Estimates, from a fitted model

For each compound: ML-estimated atomic volume [Å³]; ML-estimated formation enthalpy [eV atom⁻¹]
Cs6U3Sb2V8S32 | 27.5 -1.1
Rh4Co3Th3 | 17.48 -0.58
Rb1.8K0.2U3I4O20 | 17.01 -1.9
LiTi0.6Pu0.4Se3 | 22.2 -1.3
Ta2ThO9 | 14.30 -2.9
ThTi2H2CO8 | 11.33 -2.6
Cu2Np | 17.17 -0.08
Fe2Ge2Nd0.9Th0.1 | 17.26 -0.51
Th4CsH2N4 | 18.44 -1.5
UCuCeO | 19.24 -1.6
PuP2Na2CO6 | 13.49 -2.4
ThRb2Br6 | 36.3 -2.1
K2UBr6 | 35.1 -1.9
Ga2U2Rb2O17 (#14) | 17.37 -1.8
U2InEuO9 | 13.89 -3.1
NiUSe3 | 20.8 -1.1
B10IrTh2 | 10.45 -0.63
DyHUO5 | 13.14 -3.1
UNa4K2O6 | 15.79 -2.3
CdUS4 | 23.0 -1.1
PuP2O9 | 15.54 -2.4
K4Na10Pu3Ni5 | 34.3 0.04
TaUCsO6 | 17.86 -3.1
Pt4AcNa | 19.07 -0.76
PuSe2 | 23.3 -1.6
CsNpSe2O8 | 16.93 -1.8
U3Nb2O14 (#33) | 15.48 -3.1
NpSe3 (#63) | 24.9 -1.2
UPSb | 22.8 -0.8
UNaRbS3 | 27.0 -1.7
UNaAsH8O10 | 11.09 -1.6
Pd2U4O | 19.75 -0.9